According to ML-DFT-HSE06, Ni-site Tm in tantalum nickel sulfide Ta<sub>2</sub>Ni<sub>3</sub>S<sub>8</sub> (space group #55) (remark: further charges may be stable; 4f levels left out) has an ε(+/0) − E_v of 0.91 eV.
According to ML-DFT-r2SCAN, LaCdO3 (space group Ama2, #40) has an ε(0) of 16.3.
According to ML-DD-r2SCANH, TiRu2O7 (space group C2221, #20) has an estimated energy gap of 0.85 eV.
At the ML-DFT-r2SCAN level, TiIr3 on SiGe(110) shows a specific interfacial energy of 0.13 J/m².